ML estimates for possibly hypothetical materials (not calculations):

| Crystal | Space group | Case | Functional | Remark | Result |
|---|---|---|---|---|---|
| K<sub>2</sub>LaO<sub>2</sub>S<sub>2</sub>Y | P-1, No. 2 | - | ML-r2SCAN+rVV10 | without LO-TO splitting | top zone-centre optical mode 494 cm^-1 |
| Cs<sub>4</sub>F<sub>12</sub>GaNa<sub>2</sub>Sc | R-3m, No. 166 | - | ML-r²SCAN | - | hole eff. mass 22.7 m₀ |
| Ba<sub>2</sub>Bi<sub>2</sub>S<sub>5</sub> | P2<sub>1</sub>/c, No. 14 | Ba and Bi on each other's sites, charge: 0 | ML-r²SCAN | - | formation energy of a pair of neighbouring anti-site defects 1.04 eV |
| CuPd(110)/TaN-terminated Ta<sub>2</sub>N(−12−11) | - | - | ML-r2SCAN+rVV10 | this method failed a lab check | work of interfacial separation per unit area 3.91 J/m^2 |
| CaO<sub>6</sub>PdSrTi(110) slab | F-43m, No. 216 | - | ML-r2SCAN+rVV10 | - | specific surface energy 1.68 J/m^2 |
| Rb<sub>2</sub>S<sub>3</sub>Y<sub>2</sub>(10-17) slab | R-3m, No. 166 | - | ML-RPBE | - | DFT-RPBE adsorption energy E<sub>ads</sub> of O -1.98 eV |
| O<sub>6</sub>Si<sub>2</sub>Th | C2, No. 5 | - | ML-r²SCAN | - | low-frequency dielectric constant 9.3 |
| monolayer WSe<sub>2</sub> with a Hf<sub>0.6</sub>Zn<sub>0.4</sub>O<sub>0.97</sub>N<sub>0.42</sub> overlayer | - | - | ML-r2SCAN with hybrid band edges | a learned potential made the glass; this method failed a lab check | ΔE<sub>c</sub> (Hf<sub>0.6</sub>Zn<sub>0.4</sub>O<sub>0.97</sub>N<sub>0.42</sub> relative to WSe<sub>2</sub>) 1.25 eV |
| Ge<sub>0.90625</sub>Si<sub>0.09375</sub>/Ge<sub>0.875</sub>Si<sub>0.125</sub> heterojunction, (110) orientation, at the in-plane lattice constant of GaAs | - | - | ML-HSE06+SOC | this method failed a lab check | ΔE<sub>v</sub> (Si<sub>0.09375</sub>Ge<sub>0.90625</sub> relative to Si<sub>0.125</sub>Ge<sub>0.875</sub>) 0.02 eV |
| BrC<sub>2</sub>LaO<sub>6</sub> | C2/c, No. 15 | - | ML-r²SCAN | - | high-frequency dielectric constant ε<sub>∞</sub> (r2SCAN) 3.06 |
| 86.4TiO<sub>2</sub>·13.6Al<sub>2</sub>O<sub>3</sub> glass | - | - | ML-r2SCAN+rVV10 | a learned potential made the glass | modulus of elasticity in tension 133 GPa |
| Bi<sub>2</sub>O<sub>9</sub>Pr<sub>4</sub> | P1, No. 1 | at 300 K | ML-r²SCAN | - | isotopically pure lattice thermal conductivity 1.50 W/m-K |
| Ga<sub>0.8125</sub>In<sub>0.1875</sub>As/GaP<sub>0.75</sub>As<sub>0.25</sub> heterojunction, (001) orientation, at the in-plane lattice constant of In<sub>0.25</sub>Al<sub>0.75</sub>P | - | - | ML-HSE06+SOC | this method failed a lab check | ΔE<sub>c</sub> (GaAs<sub>0.25</sub>P<sub>0.75</sub> relative to In<sub>0.1875</sub>Ga<sub>0.8125</sub>As) 0.35 eV |
| Cs<sub>2</sub>Ni<sub>3</sub>Se<sub>4</sub>(211) slab | Ibam, No. 72 | - | ML-r2SCAN+rVV10 | - | specific surface energy 0.42 J/m^2 |
| K2CrF8 | C2/m | - | ML-r²SCAN | - | effective mass of electrons 15.9 m₀ |
| BC<sub>3</sub>HfSc<sub>12</sub>Zr<sub>3</sub>(100) slab | C2/m, No. 12 | - | ML-r²SCAN | - | E<sub>vac</sub> − E<sub>F</sub> 3.37 eV |